# Surrogate-model predictions for possibly hypothetical materials (not simulated directly)

Calculations on Tb on Sr's site in RaSr2O3 in Immm with ML-r2SCAN with HSE06 band edges (remark: further charges may be stable; 4f levels left out) yield a (+/0) defect level above the top of the valence band of 3.81 eV. Calculations on F on O's site in Sr2HoMo2PO12 in I41/a with ML-DFT-HSE06 (remark: further charges may be stable; 4f levels left out) yield a (+/0) defect level above the top of the valence band of 3.67 eV. Calculations on interstitial Co in rhombohedral CoF₃ in R3̄c, No. 167 with ML-DFT-HSE06 (remark: further charges may be stable) yield a (+/0) defect level above the top of the valence band of 3.89 eV. With ML-r2SCAN with HSE06 band edges, we obtain for a Se monovacancy in monoclinic CdAl₄As₄Se in Cm, No. 8 (remark: further charges may be stable) a (+/0) defect level above the top of the valence band of 0.55 eV. Calculations on an O monovacancy in orthorhombic CsK₃Dy₄O₈ in Aem2, No. 39 with ML-DD-RSH-CAM (remark: further charges may be stable; 4f levels left out) yield a (+/0) defect level above the top of the valence band of 5.26 eV. With ML-DFT-HSE06, we obtain for substitutional S on the P site in tetragonal ZnP₂ in P4₃2₁2, No. 96 (remark: further charges may be stable) a (+/0) defect level above the top of the valence band of 1.57 eV. With ML-r2SCAN+rVV10 with HSE06 band edges, we obtain for H at an interstitial site in monoclinic CsGe₂SiP₃ in C2/m, No. 12 (remark: further charges may be stable) a (+/0) defect level above the top of the valence band of 1.11 eV. Calculations on substitutional Ca on the Ag site in monoclinic AgBi₂Se₃Cl in P2₁/m, No. 11 with ML-DFT-HSE06 (remark: further charges may be stable) yield a (+/0) defect level above the top of the valence band of 1.09 eV. With ML-DD-RSH-CAM, we obtain for substitutional Sn on the Ga site in tetragonal ordered In₀.₅Ga₀.₅As in I4̄2d, No. 122 (remark: further charges may be stable) a (+/0) defect level above the top of the valence band of 0.93 eV. With ML-DD-RSH-CAM, we obtain for interstitial Bi in monoclinic Ag₅BiSe₄ in C2/m, No. 12 (remark: further charges may be stable) a (+/0) defect level above the top of the valence band of 0.41 eV. With ML-DFT-HSE06, we obtain for substitutional vanadium on the La site in tetragonal LaOF in P4/nmm, No. 129 (remark: further charges may be stable) a (+/0) defect level above the top of the valence band of 2.74 eV. With ML-r2SCAN with HSE06 band edges, we obtain for substitutional Mn on the Zr site in triclinic Ca₂ZrGeSi₂O₁₀ in P1̄, No. 2 (remark: further charges may be stable) a (+/0) defect level above the top of the valence band of 1.07 eV. Calculations on H at an interstitial site in orthorhombic BaTi₂O₅ in Pnma, No. 62 with ML-DD-RSH-CAM (remark: further charges may be stable) yield a (+/0) defect level above the top of the valence band of 4.54 eV. Calculations on substitutional Sb on the Sn site in orthorhombic SrSnS₃ in Pnma, No. 62 with ML-DFT-HSE06 (remark: further charges may be stable) yield a (+/0) defect level above the top of the valence band of 1.00 eV. With ML-r2SCAN with HSE06 band edges, we obtain for substitutional Ho on the Zn site in orthorhombic ZnSiN₂ in Pna2₁, No. 33 (remark: further charges may be stable; 4f levels left out) a (+/0) defect level above the top of the valence band of 4.63 eV. Calculations on substitutional Al on the Mg site in rhombohedral MgP in R3m, No. 160 with ML-DFT-HSE06 (remark: further charges may be stable) yield a (+/0) defect level above the top of the valence band of 1.50 eV.